# Estimates from a network trained on simulations for possibly hypothetical materials (not simulated directly)

Within ML-r²SCAN, La3GeIr2O11 (P4/mbm) is found to have an AU of 0.40.
Within ML-r2SCAN+rVV10, Ti12H8O2 (P21/c) is found to have an AU of 0.59.
Within ML-r²SCAN, Y3ZrGe3 (C2/m) is found to have an AU of 0.226.
Within ML-r²SCAN, MgTiV4Al2 (P4/mmm) is found to have an AU of 1.33.
Within ML-r²SCAN, ScMn3In2C2 (Cm) is found to have an AU of 0.139.
Sr2CaCu (Cmcm) was studied in ML-r²SCAN, where its AU equals 0.67.
Within ML-r²SCAN, Hf3Hg (Pm-3n) is found to have an AU of 0.259.
Within ML-r²SCAN, ScHf4NbSi4 (P4/m) is found to have an AU of 0.213.
Mg2OS (Cmc21) was studied in ML-r²SCAN, where its AU equals 0.98.
Hf3Pd2IrAl3 (Cmcm) was studied in ML-r²SCAN, where its AU equals 1.68.
BaAg3Al2 (P6/mmm) was studied in ML-r²SCAN, where its AU equals 0.30.
Nb2Cu3Zn (P63/mmc) was studied in ML-r²SCAN, where its AU equals 0.056.
Within ML-r²SCAN, Li4Mg (R-3m) is found to have an AU of 7.0.
Within ML-r2SCAN+rVV10, KIn4As3 (P-3m1) is found to have an AU of 0.55.
V2Ni3Rh3 (Pmmm) was studied in ML-r²SCAN, where its AU equals 0.58.
K2Cu2GeO4 (P2/c) was studied in ML-r²SCAN, where its AU equals 2.48.
Within ML-r²SCAN, Al4Fe5CoGe4 (P4/mmm) is found to have an AU of 0.33.
ZrPt5Ge (Pmmm) was studied in ML-r²SCAN, where its AU equals 0.38.
Zr2Ti2Mn7HgRu2 (P4mm) was studied in ML-r²SCAN, where its AU equals 0.265.
Within ML-r²SCAN, ThPd4Bi2 (P42/mnm) is found to have an AU of 0.38.
Within ML-r2SCAN+rVV10, Cd2Ga2S5 (C2) is found to have an AU of 1.13.
Within ML-r²SCAN, Fe7CoSi8Ni16 (Cmm2) is found to have an AU of 0.93.
Within ML-r2SCAN+rVV10, Sr6Ca4Ni2Sb6S3 (I4/mmm) is found to have an AU of 0.33.
Within ML-r²SCAN, Mg4Al4ZnPd2Pt (P-6m2) is found to have an AU of 0.61.